Estimates from a network trained on simulations for possibly hypothetical materials

| compound | space group | case | method | remark | change of the net moment by a vacancy [μB] |
|---|---|---|---|---|---|
| AgHg2CdInTeS4 | C2221 | neutral Ag vacancy | ML-DFT (r2SCAN) | - | 0.000 |
| F2TeSe2 | R3m | neutral Se vacancy | ML-DFT (r2SCAN) | - | 0.000 |
| LiY2Ti2NiO9 | Cm | neutral O vacancy | ML-DFT (r2SCAN) | - | 1.922 |
| pyroxene CaNiGe₂O₆ | - | neutral missing oxygen atom | ML-r²SCAN+U | - | 0.001 |
| Nb2AlC | P63/mmc | neutral Al vacancy | ML-DFT (r2SCAN) | - | 0.003 |
| DyRuIn₂ | Pnma | neutral missing dysprosium atom | ML-DFT-PBEsol | 4f moments left out | -0.002 |
| As₂SSe₂ | R3̄m | neutral missing arsenic atom | ML-r²SCAN+rVV10 | - | 0.001 |
| PbBi₂BeO₆ | P2₁/c | neutral missing oxygen atom | ML-r²SCAN+rVV10 | - | -0.002 |
| Mg₂₃V₃Sb₃N₅ | P2/c | neutral missing nitrogen atom | ML-DFT (r2SCAN) | - | 0.007 |
| Na₃BO₂ | P4₂/mnm | neutral missing oxygen atom | ML-DFT (r2SCAN) | - | 0.005 |
| Ba₄SnO₆ | R3̄c | neutral missing oxygen atom | ML-DFT (r2SCAN) | - | 0.003 |
| Rb₂SrZn₂Si₂H₁₀ | C2/c | neutral missing zinc atom | ML-DFT (r2SCAN) | - | -0.003 |
| Tl2Mn2BeSe4 | Ibam | neutral Mn vacancy | ML-DFT (r2SCAN) | - | 3.567 |
| NaSr₂AlSb₂Se | P2/m | neutral missing selenium atom | ML-DFT (r2SCAN) | - | 0.000 |
| Ti₃TaP₂ | Cmcm | neutral missing phosphorus atom | ML-DFT (r2SCAN) | - | 0.004 |
| LiAg₃Ti₂Se₆ | P31m | neutral missing selenium atom | ML-r²SCAN+rVV10 | - | -0.002 |